Estimates, from a fitted model

For each compound: ML-estimated atomic volume [Å³]; ML-estimated total thermal conductivity [W/(m K)]; ML-estimated Debye temperature [kelvin]; ML-estimated compression modulus [gigapascals]
Er4Ge2S3O7 | 14.74, 2.22, 370, 121
K3NbIn3S11 | 26.6, 0.90, 210, 21.8
SmSnCd | 25.9, 3.03, 240, 60
H4BrClO4 | 12.78, 1.00, 210, 12.0
V2FAs3O12 | 12.74, 3.01, 420, 53
Li2MgTi3O8 (P4_332) | 10.39, 3.26, 650, 125
Na2Co5TeS3O19 | 12.09, 2.06, 420, 73
KAsS2 | 27.6, 1.51, 190, 15.2